Estimated by a model fitted to DFT

h-BN [P63/mmc], Na on B's site next to interstitial O | ML-HSE06 (remark: shallow levels aren't counted) | (+/0) thermodynamic transition level above the valence band edge 0.62 eV
diamond cubic Si [Fd-3m, No. 227], Ag–Si defect pair (Ag(Si)–Si(i)) | ML-HSE06 (remark: shallow levels aren't counted) | donor ionization energy (+/0) 0.47 eV
ordered Hf0.5Zr0.5O2 [Pc, No. 7], Cr–Cr defect pair (Cr(i)–Cr(i)), alloy in an ordered configuration | estimated HSE06 (remark: shallow levels aren't counted) | (3+/2+) thermodynamic transition level above the valence band edge 2.66 eV
SiC [P63mc], Ni migration by the vacancy mechanism, 4H, on Si's site, paired with a vacancy of Si, charge -2 | ML-estimated HSE06 | migration barrier 3.35 eV
monoclinic HfO2 [P21/c], interstitial Li next to interstitial Li | ML-predicted HSE06 | pairing energy for Li(i)^{+} + Li(i)^{+} → (Li(i)-Li(i))^{2+} (> 0 is attractive) -0.1 eV
2H-WS2 [P63/mmc, No. 194], B–Zr defect pair (BW–ZrW) | surrogate HSE06 (remark: shallow levels aren't counted) | (−/2−) thermodynamic transition level above the valence band edge 0.61 eV
monoclinic ZrO2 [P21/c], Li on Zr's site next to S on O's site | ML-estimated HSE06 | pairing energy for neutral defects (> 0 is attractive) 4.03 eV
alpha-Al2O3 [R-3c], B on Al's site next to Zr on Al's site | ML-HSE06 (remark: shallow levels aren't counted) | (2−/3−) thermodynamic transition level above the valence band edge 7.66 eV
wurtzite ZnO [P63mc, No. 186], Be–Sn defect pair (BeZn–SnZn) | surrogate HSE06 (remark: shallow levels aren't counted) | (2+/+) thermodynamic transition level above the valence band edge 2.31 eV
rutile SnO2, diffusion of interstitial Lu, q=+3 | ML-predicted r2SCAN | migration barrier 1.5 eV
Si2N2O [Cmc21], Zr on Si's site next to interstitial C | surrogate HSE06 | pairing energy for Fermi level in the middle of the gap (> 0 is attractive) 0.71 eV
zinc-blende GaP, diffusion of interstitial Se, q=0 | ML-predicted r2SCAN | migration barrier 0.95 eV